Surrogate-model predictions for known or invented materials (not first-principles results):

At the ML-r2SCAN level, NiGe5Pd15W8 (R3m) shows an ω_p of 2.49 eV.